Predictions of a model fitted to DFT for known or invented materials (not calculations)

Q: What does ML-r²SCAN+rVV10 give for Co(0001) on IrSi(011) (MnP structure) (remark: this method failed a lab check)?
A: The work of separation is 3.66 J/m².